Surrogate-model predictions

cubic Li$_3$NbO$_4$ (100) on cubic CaS (100)
functional: ML-predicted r2SCAN+rVV10
ideal work of separation: 0.58 J m-2

cubic Fe (100) on monoclinic CuAl (10$\bar{1}$)
functional: ML-predicted r2SCAN+rVV10
ideal work of separation: 3.92 J m-2

monoclinic Ir$_4$Si$_5$ (001) on SnSe (010) [Cmcm]
functional: ML-predicted r2SCAN+rVV10
remark: this method failed a lab check: work of separation
ideal work of separation: 1.03 J m-2

tetragonal Pt$_2$Si (112) on cubic Ag (110)
functional: ML-predicted r2SCAN+rVV10
ideal work of separation: 2.52 J m-2

F-43m HfPdSn(110) on Fd-3m C(100)
functional: ML-predicted r2SCAN+rVV10
ideal work of separation: 5.07 J m-2

Cr(110) on Si-ended RuSi(111) (caesium chloride structure)
functional: ML-predicted r2SCAN+rVV10
remark: this method has passed no lab check, and failed one on pairs that react
ideal work of separation: 3.78 J m-2

cubic Fe$_3$Al (100) on cubic TiRu (100)
functional: ML-predicted r2SCAN+rVV10
ideal work of separation: 4.34 J m-2

hexagonal ScB$_2$ (0001) on cubic CoAl (110)
functional: ML-predicted r2SCAN+rVV10
ideal work of separation: 4.91 J m-2

Ni(111) on HfGeO4(001) (scheelite structure)
functional: ML-predicted r2SCAN+rVV10
remark: this method failed a lab check: a work of adhesion's change between two substrates
ideal work of separation: 1.31 J m-2

cubic LaPd$_3$ (111) on orthorhombic BiTi$_8$O$_7$ (010)
functional: ML-predicted r2SCAN+rVV10
ideal work of separation: 1.96 J m-2

Tl (0001)–Al-terminated 211 MAX-type Ta$_2$AlC (0001) interface
functional: ML-predicted r2SCAN+rVV10
remark: this method has passed no lab check, and failed one on pairs that react
ideal work of separation: 1.48 J m-2

monoclinic Sr$_2$Ru$_3$O$_{10}$ (10$\bar{1}$) on tetragonal TaRu (101)
functional: ML-predicted r2SCAN+rVV10
ideal work of separation: 4.94 J m-2

tetragonal YSi$_2$ (101) on cubic Ag (111)
functional: ML-predicted r2SCAN+rVV10
ideal work of separation: 1.83 J m-2

tetragonal MnIr (101) on tetragonal NbPd$_3$ (001)
functional: ML-predicted r2SCAN+rVV10
ideal work of separation: 4.52 J m-2

tetragonal Hf$_3$Si$_2$ (100) on SiO$_2$ (110) [I$\bar{4}$2d]
functional: ML-predicted r2SCAN+rVV10
remark: this method failed a lab check: work of separation
ideal work of separation: 2.92 J m-2

CuAu (101)–monoclinic tungsten trioxide-type WO$_3$ ($\bar{1}$01) interface
functional: ML-predicted r2SCAN+rVV10
remark: this method failed a lab check: a work of adhesion's change between two substrates
ideal work of separation: 0.57 J m-2